These calculated values have been blurred a little, so none is exact

Crystal	Space group	System	Method	Remark	Result
Al	Fm-3m	interstitial He diffusion, fcc	approximate r2SCAN	-	activation energy for migration (in all three dimensions) 0.21 eV
YF3	Pnma	migration of interstitial boron, orthorhombic, charge -1, unpaired electrons: 2	approximate r2SCAN	In HSE06 the form with 0 unpaired electrons is 0.13 eV lower, and its own barrier is 1.29 eV	migration barrier (within the (1 0 0) plane) 1.02 eV
zinc-blende GaP	-	He_i^0	approximate HSE06	-	migration enthalpy (in all three dimensions) 1.12 eV
C	-	Ni on interstitial sites, q = 0, diamond-cubic	approximate r2SCAN	-	migration energy (in all three dimensions) 0.72 eV
MoS2	P63/mmc	zirconium migration by the interstitial mechanism, bulk 2H, charge +2, unpaired electrons: 2	approximate r2SCAN	r2SCAN's barrier changed by -0.22 eV from the smaller supercell to the larger, so it may not be converged in the cell's size; The lowest form's or the saddle's largest moves, in the smaller cell and then in HSE06, add up to over 0.8 Å, so HSE06's value is less sure	migration enthalpy (within the (0 0 1) plane) 1.13 eV
Ir	-	substitutional Ru on the Ir sublattice diffusing with a Ir vacancy, fcc	approximate r2SCAN	-	kinetic barrier to long-range diffusion (in all three dimensions) 2.14 eV
ZnS	F-43m	Se substituting S and migrating via a S vacancy carrying total charge +2, zinc-blende	approximate r2SCAN	-	kinetic barrier to long-range diffusion (in all three dimensions) 2 eV
bulk hexagonal BN	-	interstitial Fe atom in charge state +1, unpaired electrons: 3	approximate r2SCAN	-	migration barrier (within the (0 0 1) plane) 0.46 eV
tetragonal ZrO2	-	H_int(-1)	approximate HSE06	-	hopping barrier for long-range diffusion (in all three dimensions) 1.02 eV
LaAlO3	-	Zr interstitial carrying total charge +4, rhombohedral	approximate r2SCAN	In r2SCAN a form with the displaced host atom further from the guest, or the host further rearranged, lies up to 0.5 eV below the lowest compact form	long-range migration barrier (in all three dimensions) 2.67 eV
garnet Y3Al5O12	-	+2 state of Zr on interstitial sites	approximate HSE06	At the highest saddle the closed shell isn't the lowest electronic state; If the spin changes on the way, to 2 unpaired electrons, the barrier in r2SCAN could be as low as 1.94 eV; If the spin changes on the way, to 2 unpaired electrons, the barrier in HSE06 could be as low as 2.12 eV	rate-limiting migration barrier (in all three dimensions) 2.09 eV
Ge (germanium)	Fd3̄m	vanadium hopping between interstitial positions, diamond-cubic, doubly positive, unpaired electrons: 3	approximate r²SCAN	-	migration energy (Em) for three-dimensional transport 1.01 eV
zinc-blende GaAs	-	Zn_Ga-V_Ga pair [-4]	approximate r2SCAN	The guest and the vacancy have formal charges of one sign, so they may repel, and be kept together only by the definition	kinetic barrier to long-range diffusion (in all three dimensions) 1.31 eV
Si2N2O	Cmc21	Li interstitial with charge +1, orthorhombic	approximate r2SCAN	-	migration barrier (along [0 0 1]) 0.1 eV
Y2O3	-	Sb atom at an interstitial site, q = -1, bixbyite	approximate r2SCAN	-	migration enthalpy (in all three dimensions) 1.57 eV
TiO2	-	interstitial As atom carrying total charge +5, rutile	approximate r2SCAN	The test that the top is a first-order saddle didn't settle	migration energy (along [0 0 1]) 0.4 eV